Predictions of a model fitted to DFT for possibly hypothetical materials (not first-principles results)

formula; symmetry; system; functional; remark; result
Cs4SrTeSe2; I4/mcm; -; ML-r2SCAN+rVV10; -; shear modulus μ 6.0 GPa
TaPd9In2; P4/mmm; (111) facet; ML-DFT-r2SCAN; -; WF 4.49 eV
Ru deposited on AlGaSb2(001); -; -; ML-DFT-r2SCAN; -; interfacial energy 0.90 J/m²
Sr2LaScO5; P-42_1m; -; ML-DFT-HSE06; -; electronic dielectric constant 3.73
rhombohedral MnTiO3(01-12) covered by hexagonal NbSi2(10-10); -; -; ML-r2SCAN+rVV10; this method failed a lab check; ideal work of separation 1.98 J/m²
PtPd9In2; P4/mmm; In–Pt antisite pair, charge: 0; ML-DFT-r2SCAN; -; ΔE for site exchange of a nearby atom pair -0.03 eV
BaAuGaSe3; C2/m; (100) facet, from the bulk band edges; ML-DFT-r2SCAN; -; ionization potential (IP) 4.86 eV
CuAu(101) on Ti2N(111) (anti-rutile structure); -; -; ML-r2SCAN+rVV10; this method failed a lab check; ideal work of separation 2.70 J/m²
dysprosium gallium garnet (Dy3Ga5O12); -; -; ML-PBEsol+U; -; electronic dielectric constant 4.12
VB deposited on InGaP2(110); -; -; ML-r2SCAN with HSE06 band edges; this method failed a lab check; n-type Schottky barrier height 0.75 eV
Na8Hf7Bi2Se22; P2/m; -; ML-r2SCAN and r2SCAN+rVV10; -; electronic dielectric constant 7.46
Li2Fe3SbO8; P6_3mc; (10-10) facet; an ML model of the study of adsorption in HSE06 (starting from r2SCAN's structures); -; E_ads of OH (HSE06) 1.20 eV
In5GeSb3Te; P1; -; ML-HSE06 with spin-orbit coupling where it matters, over all directions; -; electron effective mass m* 0.050 m_e
CaSr2MgO4; Cmmm; -; ML-DFT-r2SCAN; -; bulk modulus K 107 GPa
SrGa2GeTe5; C2; -; ML-DFT-r2SCAN; -; formation energy from the elements -0.65 eV per atom
Ti2VPdPt; Ama2; -; ML-DFT-r2SCAN; -; mean linear CTE at 300 K 9.3 ppm/°C